Estimated by a model fitted to DFT

## beta-Ga2O3 [C2/m], complex of Cl in place of one O atom and Na at a Ga site
ML-estimated HSE06 results
pair binding energy at total charge +2: 0.54 eV

## w-AlN, Fe_Al-Sn_Al complex
ML-estimated HSE06 results
remark: shallow levels aren't counted
ε(+1/0) above the valence band maximum: 2.75 eV

## 3C-SiC, nearest-neighbor pair of strontium on the carbon site and a chlorine atom occupying a carbon site
ML-estimated HSE06 results
remark: shallow levels aren't counted
location of ε(+3/+2) above the valence band edge: 0.62 eV

## α-Al2O3, N_O-Re_Al complex
ML-estimated HSE06 results
binding energy of the pair in charge state +3: 1.19 eV

## wurtzite ZnO, P on O's site next to Sr on Zn's site
estimated HSE06 results
energy released by the reaction P_O(+3) + Sr_Zn(0) + 2 h⁺ → P_O–Sr_Zn(+5): 1.47 eV

## monoclinic HfO2, Na occupying one Hf site in the first coordination shell of interstitial Mn
ML-predicted HSE06 results
remark: shallow levels aren't counted
thermodynamic +2/+1 level above the valence band: 1.11 eV

## cubic diamond (C), Cu interstitial paired with a H atom at an interstitial site
surrogate HSE06 results
remark: shallow levels aren't counted
+2/+1 level, VBM-referenced: 0.15 eV

## alpha-quartz SiO2 [P3221], P replacing a Si atom next to interstitial Li
ML-predicted HSE06 results
pair binding energy at total charge 0: 2.1 eV